Surrogate-model predictions

ML-r2SCAN+rVV10 run on cubic SnF3(111) deposited on trigonal CaO2H2(0001) finished: interface separation energy = 0.38 J m⁻²
ML-r2SCAN+rVV10 run on cubic TaC(100) deposited on rhombohedral ScCl3(0001) (remark: this method failed a lab check: work of separation) finished: interface separation energy = 0.39 J m⁻²
ML-r2SCAN+rVV10 run on trigonal CaMg2Sb2(0001) deposited on rhombohedral RbTbS2(10-11) finished: interface separation energy = 0.51 J m⁻²
ML-r2SCAN+rVV10 run on rutile IrO2(100) deposited on rhombohedral AgInO2(01-12) (remark: this method failed a lab check: work of separation) finished: interface separation energy = 2.19 J m⁻²
ML-r2SCAN+rVV10 run on L12 HfIr3(100) deposited on trigonal MgBr2(0001) (remark: this method failed a lab check: work of separation) finished: interface separation energy = 0.41 J m⁻²
ML-r2SCAN+rVV10 run on orthorhombic V3B4(001) deposited on tetragonal Nb3B2(100) finished: interface separation energy = 5.32 J m⁻²
ML-r2SCAN+rVV10 run on tetragonal CuGaS2(101) deposited on mullite-type Bi2Al4O9(010) finished: interface separation energy = 0.36 J m⁻²
ML-r2SCAN+rVV10 run on F-43m GaAs(110) on Fm-3m Rb2TeCl6(110) finished: interface separation energy = 0.6 J m⁻²
ML-r2SCAN+rVV10 run on rhombohedral PtTe(0001) deposited on tetragonal Ti2N(111) finished: interface separation energy = 2.22 J m⁻²
ML-r2SCAN+rVV10 run on CsCl-type YbPd(110) deposited on cubic Mo3Si(100) finished: interface separation energy = 3.13 J m⁻²
ML-r2SCAN+rVV10 run on cubic ZnS(100) deposited on tetragonal LaCuOSe(101) finished: interface separation energy = 0.99 J m⁻²
ML-r2SCAN+rVV10 run on cubic Rb2SnCl6(111) deposited on rhombohedral GeSb2Te4(0001) finished: interface separation energy = 0.23 J m⁻²
ML-r2SCAN+rVV10 run on P42/mnm RuO2(100) on P4/mbm Mo3B2(201) finished: interface separation energy = 3.88 J m⁻²
ML-r2SCAN+rVV10 run on AuCu3-type TmIn3(111) deposited on cubic CoSi2(111) finished: interface separation energy = 2.35 J m⁻²
ML-r2SCAN+rVV10 run on Li(110)/BaWO4(101) (scheelite type) interface (remark: this method failed a lab check: a work of adhesion's change between two substrates) finished: work of interfacial separation per unit area = 0.72 J m⁻²
ML-r2SCAN+rVV10 run on L21 Co2FeAl(100) deposited on rhombohedral Pt2Te3(0001) finished: interface separation energy = 1.91 J m⁻²
ML-r2SCAN+rVV10 run on CsCl-type LiTl(110) deposited on cubic ScAl3(110) finished: interface separation energy = 1.51 J m⁻²
ML-r2SCAN+rVV10 run on tetragonal Si3Ge(110) [diamond structure (100)] deposited on monoclinic AlNbO4(001) finished: interface separation energy = 0.86 J m⁻²
ML-r2SCAN+rVV10 run on Imma Ca3GeO(121) on P63mc BeO(10-10) finished: interface separation energy = 0.79 J m⁻²
ML-r2SCAN+rVV10 run on Pnnm OsP2(101) on Fd-3m MgAl2O4(100) finished: interface separation energy = 1.98 J m⁻²
ML-r2SCAN+rVV10 run on Cmcm TlI(001) on I4/mmm Na2HgO2(110) finished: interface separation energy = 0.5 J m⁻²
ML-r2SCAN+rVV10 run on Fm-3m YH2(111) on C2/m NbAs2(001) finished: interface separation energy = 2.27 J m⁻²
ML-r2SCAN+rVV10 run on P-6m2 MoP(10-11) on I4/mmm Y2BiO2(101) finished: interface separation energy = 1.73 J m⁻²
ML-r2SCAN+rVV10 run on tetragonal CuAu(110) deposited on orthorhombic SrCaSi(001) (remark: this method failed a lab check: work of separation) finished: interface separation energy = 2.03 J m⁻²
ML-r2SCAN+rVV10 run on hexagonal HfB2(0001) deposited on hexagonal YB2(10-11) finished: interface separation energy = 3.51 J m⁻²
ML-r2SCAN+rVV10 run on orthorhombic FeB(110) deposited on cubic ScNiSb(100) (remark: this method failed a lab check: work of separation) finished: interface separation energy = 2.5 J m⁻²
ML-r2SCAN+rVV10 run on Fd-3m ZrW2(111) on Fm-3m SnTe(111) (remark: this method failed a lab check: work of separation) finished: interface separation energy = 2.7 J m⁻²
ML-r2SCAN+rVV10 run on R-3m CdCl2(0001) on P63mc PbI2(0001) finished: interface separation energy = 0.17 J m⁻²
ML-r2SCAN+rVV10 run on I4/mmm Ca2ZnN2(110) on Pna21 ZnGeN2(100) finished: interface separation energy = 1.6 J m⁻²
ML-r2SCAN+rVV10 run on K(110)/KCl(001) (rock salt type) interface (remark: this method failed a lab check: a work of adhesion's change between two substrates) finished: work of interfacial separation per unit area = 0.21 J m⁻²
ML-r2SCAN+rVV10 run on Fm-3m LiI(110) on Pnma ScAlO3(001) finished: interface separation energy = 0.71 J m⁻²
ML-r2SCAN+rVV10 run on half-Heusler TaRuSb(110) deposited on spinel MgSc2S4(110) finished: interface separation energy = 1.58 J m⁻²